Estimates from a network trained on simulations (not calculations).

Ni2As2O7 in P21/c, neutral As vacancy, As-rich / ML-r2SCAN+U / ΔM_tot: 1.0 Bohr magnetons
rhombohedral Li₃TaSe₃S in R3m, no. 160, neutral Se vacancy, Se-rich / ML-r2SCAN / ΔM_tot: 0.0 Bohr magnetons
orthorhombic SrNiSn in Pnma, no. 62, neutral Ni vacancy, Ni-rich / ML-r2SCAN / ΔM_tot: 0.0 Bohr magnetons
cubic Mn₂PdAl in F-43m, no. 216, neutral Al vacancy, Al-rich / ML-r2SCAN / ΔM_tot: 0.0 Bohr magnetons
3C-aluminium nitride, neutral Al vacancy, Al-rich / ML-r2SCAN / ΔM_tot: 3.3 Bohr magnetons
monoclinic Pb₂TiO₆ in C2/c, no. 15, neutral O vacancy, O-rich / ML-r2SCAN / ΔM_tot: 0.0 Bohr magnetons
tetragonal Y₂CoPt₃Si₄ in P-4m2, no. 115, neutral Pt vacancy, Pt-rich / ML-r2SCAN / ΔM_tot: 0.0 Bohr magnetons
monoclinic BaGa₂As₂ in P2/m, no. 10, neutral Ba vacancy, Ba-rich / ML-r2SCAN / ΔM_tot: 0.0 Bohr magnetons
tetragonal Y₆Ag₂TeMo₆S₈ in I4/mcm, no. 140, neutral Te vacancy, Te-rich / ML-r2SCAN / ΔM_tot: 0.0 Bohr magnetons
cubic NiGa in P2₁3, no. 198, neutral Ni vacancy, Ni-rich / ML-r2SCAN / ΔM_tot: 0.0 Bohr magnetons
tetragonal RuNbO₄ in I4₁md, no. 109, neutral Nb vacancy, Nb-rich / ML-r2SCAN / ΔM_tot: -2.5 Bohr magnetons
hexagonal Ta₃Se₄ in P6₃/m, no. 176, neutral Ta vacancy, Ta-rich / ML-r2SCAN / ΔM_tot: 0.0 Bohr magnetons